None of the values below was calculated or measured; each is a machine-learned estimate of what the named method would yield. Some random noise has been added.

We consider a complex of Ni replacing Zr and Ti replacing Si in zircon (ZrSiO₄), for which the surrogate HSE06 binding energy (positive if they attract) (between neutral defects) is 0.6 eV.
In the case of Re(0001) on YVO₄(100) (zircon type) with 4.5 C atoms per square nanometre between them (remark: this method failed a lab check: a work of adhesion's change between two substrates), the relaxed work of separation (cost per unit area of detaching the film, with the impurity on the more favourable face) from surrogate r²SCAN+rVV10 is about 1.1 J/m2.
What does surrogate r²SCAN+rVV10 give for the relaxed separation work (lower of the values for leaving the impurity on the film or on the substrate) of W(110) deposited over H at 3/4 monolayer coverage on HfO₂(210) (polar orthorhombic hafnia structure) (remark: this method failed a lab check: a work of adhesion's change between two substrates)? about 1.4 J/m2.
For a system consisting of Au at an interstitial site in the interfacial region of Os/SiGe(100) (remark: an idealized interface), the surrogate r2SCAN interface segregation energy (lowest-energy interface site minus semiconductor bulk site) is -2.67 eV.
For NiAl(110) deposited over 6.7e14 C atoms per square centimetre on ReB₂(112̄0) (rhenium diboride type) (remark: not checked against measurements), the surrogate r2SCAN work of separation (relaxed separated slabs minus the joined interface, per unit area, with the impurity on its preferred side) is 2.76 J/m2.
For reference, the surrogate r²SCAN+rVV10 relaxed work of separation (impurity left on the energetically preferred surface) for Pd(111) on Y₂SiO₅(001) (X2 oxyorthosilicate type) with an amount of O equivalent to 1/2 ML trapped beneath the film (remark: this method failed a lab check: a work of adhesion's change between two substrates) is about 1.3 J/m2.
